These calculated values have been blurred a little, so none is exact.

The approximate HSE06 hybrid DFT result for the metastable (+/2+) CTL below the CBM of B on Si's site next to Si on Hf's site in HfSiO4 (I41/amd) (remark: the host may rearrange around B_Si–Si_Hf(+2)) is about 6.3 eV.
The approximate HSE06 hybrid DFT data give the metastable (2-/-) CTL below the CBM for the Mg_Hf–Si_Hf center in ordered Hf0.5Zr0.5O2 (Pc, an ordered alloy) as 4.45 eV.
The value we adopt for the approximate HSE06 hybrid DFT metastable (4-/3-) CTL below the CBM of the C_O–C_O center in m-ZrO2 (remark: a level of C_O–C_O may be missing) is about 1.29 eV.
The value we adopt for the approximate HSE06 hybrid DFT metastable (-/0) CTL below the CBM of the Be_Ga–v_Sb center in GaSb is 0.1 eV.
Applied to the S_C–O_i center in 4H-SiC (P63mc) (remark: S_C–O_i(+2) is lower with its parts further apart), approximate HSE06 hybrid DFT gives the metastable (+/2+) CTL below the CBM as about 1.20 eV.
The entry for the Ga_Zn–Sn_Zn center in ZnO records the approximate HSE06 hybrid DFT metastable (2+/3+) CTL below the CBM as about 0.8 eV.
The value we adopt for the approximate HSE06 hybrid DFT metastable (2-/-) CTL below the CBM of the F_O–Ti_Al center in sapphire (Al2O3) is 0.54 eV.
For the metastable (2-/-) CTL below the CBM for the Ca_Al–Cu_i center in α-Al2O3 (R-3c) (remark: the host may rearrange around Ca_Al–Cu_i(-2)), the approximate HSE06 hybrid DFT value is 1.45 eV.
Approximate HSE06 hybrid DFT puts the metastable (0/+) CTL below the CBM for La on Hf's site next to S on O's site in monoclinic HfO2 (P21/c) (remark: a level of La_Hf–S_O may be missing) at about 3.15 eV.
The table lists the approximate HSE06 hybrid DFT metastable (3-/2-) CTL below the CBM for Ba on Hf's site next to In on Hf's site in monoclinic HfO2 (P21/c) as about 3.9 eV.
For the C_O–Ti_Hf center in monoclinic HfO2, the approximate HSE06 hybrid DFT metastable (3+/4+) CTL below the CBM is about 3.37 eV.
Going by approximate HSE06 hybrid DFT, the metastable (0/+) CTL below the CBM for the Y_Al–H_i center in corundum (Al2O3) should be about 1.8 eV.
Evaluating the metastable (+/2+) CTL below the CBM for the Mg_Si–Si_N center in beta-Si3N4 with approximate HSE06 hybrid DFT gives about 3.97 eV.
Within approximate HSE06 hybrid DFT, the metastable (0/+) CTL below the CBM for the H_i–O_i center in zinc-blende Si0.5Ge0.5 (an ordered alloy) comes to about 0.27 eV.
The approximate HSE06 hybrid DFT prediction for the metastable (-/0) CTL below the CBM of the Li_Zn–v_Zn center in ZnGaInO4 (P2/m, an ordered alloy) (remark: the host may rearrange around Li_Zn–v_Zn(0)) is 0.61 eV.
For Si on La's site next to Zr on La's site in hexagonal La2O3 (P-3m1), we find the approximate HSE06 hybrid DFT metastable (+/2+) CTL below the CBM to be 0.19 eV.
Checked the approximate HSE06 hybrid DFT metastable (0/+) CTL below the CBM for the Hf_In–v_In center in ZnGaInO4 (P2/m, an ordered alloy) (remark: the host may rearrange around Hf_In–v_In(+1); Hf_In–v_In can rearrange into a lower defect) and got about 1.62 eV.
With exchange and correlation described by approximate HSE06 hybrid DFT, the metastable (2-/-) CTL below the CBM for the C_Al–Ge_Al center in alpha-Al2O3 (R-3c) (remark: C_Al–Ge_Al(-2) has rearranged away from the named sites; the host may rearrange around C_Al–Ge_Al(-2)) is 2.42 eV.
